Estimates for ideal, clean interfaces

crystal & theory & work of separation per unit area [J/m^2] \\
\hline
Cmcm YSi(001) on Pnnm CuSe2(001) & ML-predicted r2SCAN+rVV10 & 2.28 \\